1. AgCuHgAlSe4 [I-4]: ML-HSEsol predicted band gap 0.0 eV
2. CeEuV2O8 (cerium europium vanadium oxide) [No. 119], (116) surface plane: ML-DFT (r2SCAN) surface energy 0.6 J/m2
3. Ca71Zr17N12 glass (at.%): ML-DFT (r2SCAN) (remark: a learned potential made the glass; the modulus is about 15% above a fully relaxed glass's) Young's modulus 23 GPa
4. SiO2/HfO2 (amorphous, oxide dipole layer with Ac/V = 50/50): ML-DFT (r2SCAN) (remark: a learned potential made the glass; this method failed a lab check; the HfO2 is largely crystalline) threshold shift -0.41 V